# Surrogate-model predictions

* film of Ga(010) on α-MoB-type MoB(112): ML-r²SCAN+rVV10 (remark: this method failed a lab check) ideal work of separation 2.7 J m-2
* film of Na(110) on SiC(110) (zinc blende type): ML-r²SCAN+rVV10 (remark: this method failed a lab check) ideal work of separation 1.3 J m-2
* Cr(110) on ThO2(110) (fluorite structure): ML-r²SCAN+rVV10 (remark: this method failed a lab check) ideal work of separation 1.5 J m-2
* film of Au(111) on CuAl2-type Ta2Si(112): ML-r²SCAN+rVV10 (remark: this method failed a lab check) ideal work of separation 3.2 J m-2
* film of Pb(001) on orthorhombic perovskite-type YAlO3(010): ML-r²SCAN+rVV10 (remark: this method failed a lab check) ideal work of separation 1.1 J m-2
* film of Ru(0001) on ruthenium diboride-type RuB2(110): ML-r²SCAN+rVV10 (remark: this method failed a lab check) ideal work of separation 4.8 J m-2
* film of Al3Sc(111) on Zr-terminated aluminium diboride-type ZrB2(0001): ML-r²SCAN+rVV10 (remark: this method failed a lab check) ideal work of separation 3.5 J m-2
* film of Cr(110) on ruthenium diboride-type RuB2(210): ML-r²SCAN+rVV10 (remark: this method failed a lab check) ideal work of separation 4.2 J m-2
* film of Ir(111) on ζ-Fe2N-type Mo2C(101): ML-r²SCAN+rVV10 (remark: this method failed a lab check) ideal work of separation 4.5 J m-2
* Ga(010) on NbB(010) (CrB structure): ML-r²SCAN+rVV10 (remark: this method failed a lab check) ideal work of separation 3.5 J m-2
* film of Au(001) on litharge-type SnO(001): ML-r²SCAN+rVV10 (remark: this method failed a lab check) ideal work of separation 1.2 J m-2
* film of In(101) on spinel-type ZnAl2O4(001): ML-r²SCAN+rVV10 (remark: this method failed a lab check) ideal work of separation 0.5 J m-2
* Mg(0001) on TiC(001) (rock salt structure): ML-r²SCAN+rVV10 (remark: this method failed a lab check) ideal work of separation 1.7 J m-2
* Bi(0001) on Ti-ended Ti5Si3(10−11) (Mn5Si3 structure): ML-r²SCAN+rVV10 (remark: this method failed a lab check) ideal work of separation 1.8 J m-2
* film of CuAu(101) on Al-terminated γ-LiAlO2-type LiAlO2(101): ML-r²SCAN+rVV10 (remark: this method failed a lab check) ideal work of separation 1.2 J m-2
* film of Pd(111) on cubic perovskite-type SrVO3(110): ML-r²SCAN+rVV10 (remark: this method failed a lab check) ideal work of separation 1.2 J m-2
* Ir(111) on LaGaO3(010) (orthorhombic perovskite structure): ML-r²SCAN+rVV10 (remark: this method failed a lab check) ideal work of separation 2.1 J m-2
* Ti(0001) on ZrC(110) (rock salt structure): ML-r²SCAN+rVV10 (remark: this method failed a lab check) ideal work of separation 5.3 J m-2
* film of V(110) on rock salt-type KBr(001): ML-r²SCAN+rVV10 (remark: this method failed a lab check) ideal work of separation 0.5 J m-2
* Rh(001) on Ti-ended Ti5Si3(0001) (Mn5Si3 structure): ML-r²SCAN+rVV10 (remark: this method failed a lab check) ideal work of separation 5.4 J m-2
* Ca(001) on AlF3(10−10) (rhombohedral trifluoride structure): ML-r²SCAN+rVV10 (remark: this method failed a lab check) ideal work of separation 1.2 J m-2
* film of Re(0001) on Si-terminated W5Si3-type W5Si3(110): ML-r²SCAN+rVV10 (remark: this method failed a lab check) ideal work of separation 4.3 J m-2
* film of Mg(0001) on Mo-terminated A15-type Mo3Si(110): ML-r²SCAN+rVV10 (remark: this method failed a lab check) ideal work of separation 2.7 J m-2
* Au(001) on Li2SiO3(100) (lithium metasilicate structure): ML-r²SCAN+rVV10 (remark: this method failed a lab check) ideal work of separation 0.5 J m-2
* film of CuAu(101) on rutile-type RuO2(101): ML-r²SCAN+rVV10 (remark: this method failed a lab check) ideal work of separation 1.6 J m-2
* film of CuPd(110) on orthorhombic perovskite-type LaScO3(001): ML-r²SCAN+rVV10 (remark: this method failed a lab check) ideal work of separation 1.4 J m-2
* Os(0001) on Ta-ended TaN(10−11) (tungsten carbide structure): ML-r²SCAN+rVV10 (remark: this method failed a lab check) ideal work of separation 5.2 J m-2
* Zn(0001) on NbO(110) (niobium monoxide structure): ML-r²SCAN+rVV10 (remark: this method failed a lab check) ideal work of separation 2.3 J m-2
* film of Li(110) on orthorhombic perovskite-type LaScO3(100): ML-r²SCAN+rVV10 (remark: this method failed a lab check) ideal work of separation 1.2 J m-2
* film of In(101) on rhombohedral trifluoride-type AlF3(01−12): ML-r²SCAN+rVV10 (remark: this method failed a lab check) ideal work of separation 0.3 J m-2
* film of Pb(001) on rock salt-type BaO(110): ML-r²SCAN+rVV10 (remark: this method failed a lab check) ideal work of separation 0.8 J m-2
* film of Pb(111) on BaO-terminated cubic perovskite-type BaSnO3(001): ML-r²SCAN+rVV10 (remark: this method failed a lab check) ideal work of separation 0.5 J m-2